Rough figures, taken from calculations and perturbed at random

At the approximate HSE level, the fluorine interstitial adjacent to the fluorine interstitial in indium gallium zinc oxide (InGaZnO4) (No. 10) (alloy in an ordered configuration) (remark: F_i can rearrange into a lower defect) shows a binding energy (positive if they attract) (between neutral defects) of 2.85 eV.

At the approximate HSE level, a native oxygen interstitial adjacent to zirconium at the silicon position in low quartz (silicon(IV) oxide) shows a binding energy (positive if they attract) (Zr_Si(0) + O_i(-1) → Zr_Si–O_i(-1)) of 0.57 eV.

According to approximate HSE, lanthanum interstitial migration in gallium monophosphide (GaP) (+3 charge state) has a migration barrier (in all three dimensions) of 0.97 eV.

At the approximate HSE level, the hydrogen interstitial adjacent to aluminum at the hafnium position in baddeleyite-type hafnium(IV) oxide shows a transition level above valence band (+1/0) of 0.33 eV.